{"formula": "GaAs/In0.125Ga0.875As0.25P0.75 on ZnSe(001)", "xc": "ML-HSE06+SOC", "remark": "this method failed a lab check", "hole barrier from the first layer into the second [eV]": 0.25}